# Estimates from a network trained on simulations for known or invented materials

crystal	theory	remark	barrier height ΦBn [eV]
ML WSi2N4 contacted by Pb(110)	ML-r2SCAN+rVV10 with HSE06 band edges	this method failed a lab check	0.63